Surrogate-model predictions

formula & functional & remark & work of separation [J/m^2] \\
\hline
cubic ScPd$_3$(100)/rhombohedral Bi$_2$Te$_3$(0001) interface & surrogate r2SCAN+rVV10 & this method failed a lab check: work of separation & 1.53 \\
Nb(110) deposited on Ti-ended Ti$_2$SC(0001) (211 MAX structure) & surrogate r2SCAN+rVV10 & this method has passed no lab check, and failed one on pairs that react & 4.22 \\
Pm-3n V3Sn(111) on R-3m RbTmS2(0001) & surrogate r2SCAN+rVV10 & this method failed a lab check: work of separation & 0.41 \\
tetragonal ZrSiSe(001)/hexagonal GaS(0001) interface & surrogate r2SCAN+rVV10 & this method failed a lab check: work of separation & 0.22 \\
P63/mmc Co(10-11) on P3221 SiO2(01-11) & surrogate r2SCAN+rVV10 & this method failed a lab check: work of separation & 1.79 \\
rhombohedral RbNdO$_2$(0001)/rhombohedral B$_6$As(0001) interface & surrogate r2SCAN+rVV10 & - & 0.62 \\
Pm-3m Ti3AlC(111) on R-3c Ni3C(01-12) & surrogate r2SCAN+rVV10 & - & 4.75 \\
orthorhombic Mo$_2$C(010)/C15 HfMo$_2$(110) interface & surrogate r2SCAN+rVV10 & - & 5.22 \\
Pm-3m AuZn(110) on I4/mmm Pt2Si(101) & surrogate r2SCAN+rVV10 & - & 2.51 \\
P6/mmm LaGa2(0001) on Fm-3m TaC(100) & surrogate r2SCAN+rVV10 & - & 1.93 \\
delafossite PtCoO$_2$(0001)/hexagonal BaAg$_5$(0001) interface & surrogate r2SCAN+rVV10 & - & 3.52 \\
fluorite-type PtIn$_2$(111)/cubic CdTe(111)A interface & surrogate r2SCAN+rVV10 & this method failed a lab check: work of separation & 0.89 \\